Calculated results with some random noise added

wurtzite GaN (P63mc), Be on Ga's site next to P on N's site / approximate HSE (remark: Be_Ga–P_N can rearrange into a lower defect) / pairing energy (neutral pair from neutral constituents, energy released on pairing) 0.87 eV
rhombohedral perovskite LaAlO$_{3}$, complex of a Sr substitutional on La and a Mg substitutional on Al / approximate HSE (remark: the host may rearrange around Mg_Al–Sr_La(+2)) / pairing energy (Mg$_{Al}^{2+}$ + Sr$_{La}^{0}$ → (Mg$_{Al}$-Sr$_{La}$)$^{2+}$, energy released on pairing) 0.42 eV